Surrogate-model predictions

surrogate r2SCAN+rVV10 run on NbIr(110) [P4/mmm] deposited on Ti₂N(110) [P4₂/mnm] finished: work of separation = 4.69 J/m²
surrogate r2SCAN+rVV10 run on Nb₅B₆(010) [Cmmm] deposited on CaWO₄(101) [I4₁/a] (remark: this method failed a lab check: work of separation) finished: work of separation = 1.45 J/m²
surrogate r2SCAN+rVV10 run on ZrRh₃(100) [Pm3̄m] deposited on Bi₄Te₃(101̄1) [R3̄m] (remark: this method failed a lab check: work of separation) finished: work of separation = 2.81 J/m²
surrogate r2SCAN+rVV10 run on Fm-3m Ca(111) on I41md NbAs(001) finished: work of separation = 2.36 J/m²
surrogate r2SCAN+rVV10 run on KF(100) [Fm3̄m] deposited on TaON(100) [P2₁/c] finished: work of separation = 1 J/m²
surrogate r2SCAN+rVV10 run on TaN(101̄0) [P6̄2m] deposited on ZrO₂(210) [Pca2₁] (remark: this method failed a lab check: work of separation) finished: work of separation = 3.16 J/m²
surrogate r2SCAN+rVV10 run on ZrCoBi(100) [F4̄3m] deposited on MgO(100) [Fm3̄m] finished: work of separation = 1.02 J/m²
surrogate r2SCAN+rVV10 run on CuAu(101) on AlN(10−10) (wurtzite structure) (remark: this method failed its lab check) finished: work of separation = 1.93 J/m²
surrogate r2SCAN+rVV10 run on HfRu(100) [Pm3̄m] deposited on ZrS₂(0001) [P3̄m1] (remark: this method failed a lab check: work of separation) finished: work of separation = 2.59 J/m²
surrogate r2SCAN+rVV10 run on Li(110) [Im3̄m] deposited on LaGaO₃(100) [Pnma] (remark: this method failed a lab check: work of separation) finished: work of separation = 1.69 J/m²
surrogate r2SCAN+rVV10 run on GdSb(100) [Fm3̄m] deposited on LaSe(100) [Fm3̄m] finished: work of separation = 1.54 J/m²
surrogate r2SCAN+rVV10 run on I4/mcm Co2B(101) on P42/mnm SnO2(110) (remark: this method failed a lab check: work of separation) finished: work of separation = 1.67 J/m²
surrogate r2SCAN+rVV10 run on Ta₃Al₂C(110) [P4₁32] deposited on SrGd₂O₄(001) [Pnma] (remark: this method failed a lab check: work of separation) finished: work of separation = 2.02 J/m²
surrogate r2SCAN+rVV10 run on ZnSnF₆(011̄2) [R3̄] deposited on TlF(100) [Pbcm] finished: work of separation = 0.3 J/m²
surrogate r2SCAN+rVV10 run on Pm-3m CuAu3(111) on P21/c MoO2(10-1) finished: work of separation = 0.9 J/m²
surrogate r2SCAN+rVV10 run on Be(0001)/Si-ended Mo₃Si(110) (remark: this method has passed no lab check, and failed one on pairs that react) finished: work of separation = 2.78 J/m²